Surrogate-model predictions

[estimated r2SCAN+rVV10] ZnF2(110)/Hf(0001) interface (remark: this method failed a lab check: a work of adhesion's change between two substrates): work of separation = 1.94 J/m²
[estimated r2SCAN+rVV10] TaN-terminated Ta2N(11−21)/Mg(0001) interface (remark: this method has passed no lab check, and failed one on pairs that react): work of separation = 2.54 J/m²
[estimated r2SCAN+rVV10] MoP(0001) [P-6m2] grown on MgTiO3(01-12) [R-3] (remark: this method failed a lab check: work of separation): work of separation = 2.3 J/m²
[estimated r2SCAN+rVV10] Ge(110) [Fd-3m] grown on Y2Ti2O7(110) [Fd-3m]: work of separation = 0.85 J/m²